Estimated by a model fitted to DFT

Compound, Functional, Remark, Work of interfacial separation [J/m2]
Ti(0001) (P63/mmc) on a Ti3O(0001) (P-31c) substrate, ML-estimated r²SCAN+rVV10, -, 4.7
LaMg(110) (Pm-3m) on an YPtSb(110) (F-43m) substrate, ML-estimated r²SCAN+rVV10, this method failed a lab check: work of separation, 1.9
CdSiAs2(101) (I-42d) on a NaH(100) (Fm-3m) substrate, ML-estimated r²SCAN+rVV10, -, 0.3
NbRu(101) (P4/mmm) on a CaZrO3(010) (Pnma) substrate, ML-estimated r²SCAN+rVV10, this method failed a lab check: work of separation, 2.2
Ti2AlN(0001) (P63/mmc) on a LaS(100) (Fm-3m) substrate, ML-estimated r²SCAN+rVV10, -, 2.1
YMg(111) (Pm-3m) on an Al2O3(0001) (R-3c) substrate, ML-estimated r²SCAN+rVV10, this method failed a lab check: work of separation, 2.3
Im-3m Fe(110) on R-3m Bi(0001), ML-estimated r²SCAN+rVV10, -, 1.5
Fm-3m ScS(100) on Cmcm HfSi2(021), ML-estimated r²SCAN+rVV10, -, 1.3